Machine-learning estimates, not calculations

A complex of an extra, interstitial N atom and an extra, interstitial N atom in zircon, ZrSiO4 was studied in estimated HSE06 (remark: shallow levels aren't counted), where its 0/-2 thermodynamic level (from VBM) equals 3.97 eV.
The K_i-N_i complex in monoclinic HfO2 was studied in surrogate HSE06, where its binding energy (positive if they attract) (K_i(+1) + N_i(+3) → K_i–N_i(+4)) equals -0.22 eV.
Within surrogate r2SCAN, As(i)(-1) in CaF2 (fluorite-type) is found to have a long-range migration barrier of 0.68 eV.
The Li_Zn-Se_O pair in InGaZnO4 (P2/m) (an ordered alloy) was studied in ML-HSE06, where its binding energy with the Fermi level at the valence band's top equals 2.29 eV.